Ca16SnGe15O48 (space group P-1), (010) surface by ML-r2SCAN → ionization energy 6.34 eV
Ba2TeF2 (space group #139), (100) face by ML-r2SCAN → ionization energy 3.50 eV
YCuOSe (space group P4/nmm), (102) surface by ML-r²SCAN+rVV10 → ionization energy 3.89 eV
Ge2WN4 (space group #194), (21-30) face by ML-r2SCAN → ionization energy 4.98 eV
InAl2CrSe6 (space group #15), (010) face by ML-r²SCAN+rVV10 → ionization energy 5.96 eV
Na2CdSe2 (space group #72), (010) face by ML-r²SCAN+rVV10 → ionization energy 4.96 eV
Zn11In4Te12Se4S (space group #5), (20-1) face by ML-r²SCAN+rVV10 → ionization energy 5.49 eV
KSr2Y2PS4 (space group #12), (31-2) face by ML-r2SCAN → ionization energy 3.94 eV
germanium ditelluride (GeTe2) (space group #122), (101) face by ML-r2SCAN → ionization energy 5.10 eV
Ca6ThO8 (space group #225), (111) face by ML-r²SCAN+rVV10 → ionization energy 3.59 eV
Zn3BeS4 (space group #121), (102) face by ML-r2SCAN → ionization energy 6.46 eV
Hg5TeS4 (space group I-4), (001) surface by ML-r2SCAN → ionization energy 5.42 eV
C4H12BrP (space group #186), (10-10) face by ML-r2SCAN → ionization energy 6.02 eV
VSeCl (space group #216), (100) face by ML-r²SCAN+rVV10 → ionization energy 5.50 eV
Li3LaTi2Ta2O12 (space group #201), (100) face by ML-r2SCAN → ionization energy 5.97 eV
strontium chloride (SrCl2) (space group #58), (110) face by ML-r2SCAN → ionization energy 7.58 eV
P2O5 (space group Fm-3m), (210) surface by ML-r2SCAN → ionization energy 8.87 eV
K4BeSb2 (space group R-3m), (0001) surface by ML-r²SCAN+rVV10 → ionization energy 2.72 eV
sodium tetrasulfide (NaS2) (space group #14), (100) face by ML-r²SCAN+rVV10 → ionization energy 4.58 eV
Y2W2O7 (space group #5), (111) face by ML-r²SCAN+U → ionization energy 4.28 eV
HfWMn2N6 (space group C2221), (201) surface by ML-r2SCAN → ionization energy 4.87 eV
potassium metathiosilicate (K2SiS3) (space group #12), (20-1) face by ML-r²SCAN+rVV10 → ionization energy 4.65 eV
Ga3RhO6 (space group #1), (010) face by ML-r²SCAN+rVV10 → ionization energy 5.89 eV
SrCaPbSe3 (space group #107), (001) face by ML-r²SCAN+rVV10 → ionization energy 4.59 eV
PuInS2 (space group #166), (0001) face by ML-r²SCAN+rVV10 → ionization energy 4.36 eV
Ra3Hf2O7 (space group #139), (301) face by ML-r2SCAN → ionization energy 4.16 eV
Ba8MoAs14Se4 (space group #5), (001) face by ML-r²SCAN+rVV10 → ionization energy 3.61 eV
lanthanum orthophosphate (LaPO4) (space group #13), (11-2) face by ML-r2SCAN → ionization energy 7.10 eV
KLiAgPS4 (space group #82), (110) face by ML-r2SCAN → ionization energy 4.80 eV
YSb3S6 (space group Pmn21), (110) surface by ML-r²SCAN+rVV10 → ionization energy 5.79 eV
RbBeAs (space group P63/mmc), (11-24) surface by ML-r²SCAN+rVV10 → ionization energy 3.31 eV
Cs2PtO3 (space group #64), (010) face by ML-r2SCAN → ionization energy 2.41 eV